compound; functional; interface dipole potential [eV]
Pa-3 PtAs2(110) on R-3m KLuS2(10-14), fit 4; ML-r²SCAN+rVV10; 1.19
film of orthorhombic Sb₂S₃(100) on fergusonite GdNbO₄(010); ML-r²SCAN+rVV10; -0.16
film of orthorhombic Bi₂GeO₅(100) on hexagonal MoSe₂(0001), lattice match 2; ML-r²SCAN+rVV10; 0.15
R-3m Sb2Te3(0001) on C2/m Ga2O3(100); ML-r²SCAN+rVV10; -0.23